Estimated by a model fitted to DFT

surrogate r2SCAN+rVV10 run on W (110)/Ga2O3 (11−20) (corundum type) interface (remark: this method failed a lab check: a work of adhesion's change between two substrates) finished: work of separation W_sep = 2.59 J/m²
surrogate r2SCAN+rVV10 run on Fm-3m Li2O (111)/Pnma NdRhO3 (011) stack finished: work of separation W_sep = 1.41 J/m²
surrogate r2SCAN+rVV10 run on P42/mnm CoGa3 (111)/Fm-3m Au (111) stack finished: work of separation W_sep = 2.29 J/m²
surrogate r2SCAN+rVV10 run on F-43m GaAs(111)A on C2/c LaNbO4(22-1) finished: work of separation W_sep = 0.81 J/m²
surrogate r2SCAN+rVV10 run on Fd-3m LuIr2 (110)/F-43m InAs (110) stack (remark: this method failed a lab check: work of separation) finished: work of separation W_sep = 2.49 J/m²
surrogate r2SCAN+rVV10 run on Im-3m Cr(100) on P-3m1 Ag2BaS2(0001) (remark: this method failed a lab check: work of separation) finished: work of separation W_sep = 1.77 J/m²
surrogate r2SCAN+rVV10 run on P-3m1 Ba5Nb4O15(0001) on Fm-3m Li2O(111) finished: work of separation W_sep = 0.71 J/m²
surrogate r2SCAN+rVV10 run on F-43m NiMnSb (111)/Pm-3m HoTl (110) stack finished: work of separation W_sep = 2.46 J/m²
surrogate r2SCAN+rVV10 run on Fm-3m Rb2SnCl6(111) on R-3m RbTmO2(0001) finished: work of separation W_sep = 0.32 J/m²
surrogate r2SCAN+rVV10 run on CuPd (110)/sinoite-type Si2N2O (110) interface (remark: this method failed its lab check) finished: work of separation W_sep = 1.88 J/m²
surrogate r2SCAN+rVV10 run on Pm-3m TmIn3 (111)/P4/mmm PdHg (110) stack finished: work of separation W_sep = 1.98 J/m²
surrogate r2SCAN+rVV10 run on Al3Sc (111)/Si-ended FeSi-type CoSi (111) interface (remark: this method has passed no lab check, and failed one on pairs that react) finished: work of separation W_sep = 3.27 J/m²
surrogate r2SCAN+rVV10 run on I4/mmm WSi2(110) on I4/mmm ZrAl3(101) finished: work of separation W_sep = 3.21 J/m²
surrogate r2SCAN+rVV10 run on Pna21 CdP2 (110)/R-3 CaSnF6 (01-12) stack finished: work of separation W_sep = 0.54 J/m²
surrogate r2SCAN+rVV10 run on P6/mmm TaB2 (10-12)/Pm-3n Mo3Si (100) stack finished: work of separation W_sep = 4.19 J/m²
surrogate r2SCAN+rVV10 run on Pm-3m Fe4N(110) on Cmcm ZrSi2(001) finished: work of separation W_sep = 3.28 J/m²
surrogate r2SCAN+rVV10 run on I4/m Ta4N5 (100)/P-6m2 LiPd (10-11) stack finished: work of separation W_sep = 2.34 J/m²
surrogate r2SCAN+rVV10 run on Pnma GdScO3 (100)/Cmc21 Bi2SiO5 (100) stack finished: work of separation W_sep = 2.24 J/m²
surrogate r2SCAN+rVV10 run on I4/mmm Y2BiO2 (103)/P21/m ZrSe3 (001) stack (remark: this method failed a lab check: work of separation) finished: work of separation W_sep = 0.73 J/m²
surrogate r2SCAN+rVV10 run on Fm-3m ScSe (100)/I-42m Cu2CdSiTe4 (103) stack (remark: this method failed a lab check: work of separation) finished: work of separation W_sep = 0.74 J/m²
surrogate r2SCAN+rVV10 run on R-3m KHoS2 (10-14)/P4mm PbTiO3 (210) stack finished: work of separation W_sep = 1.36 J/m²
surrogate r2SCAN+rVV10 run on Im-3m Li(110) on Pna21 ZnSiN2(010) (remark: this method failed a lab check: work of separation) finished: work of separation W_sep = 1.81 J/m²
surrogate r2SCAN+rVV10 run on Fm-3m Pd (111)/P6/mmm TaB2 (10-11) stack finished: work of separation W_sep = 3.84 J/m²
surrogate r2SCAN+rVV10 run on Re (0001)/Ta-ended aluminium diboride-type TaB2 (0001) interface (remark: this method has passed no lab check, and failed one on pairs that react) finished: work of separation W_sep = 5.7 J/m²